compound, symmetry, method, predicted band gap Eg [eV]
Rb8C2I3Br3, "R-3m, No. 166", ML-HSE06, 3.7
KCaAl5P2S14, P1, ML-evGW0, 5.0
Ga7Pt3PbO9F19, "P2, No. 3", ML-HSE06, 2.6
B26H34N4O6Po2, "P-1, No. 2", ML-HSE06, 3.8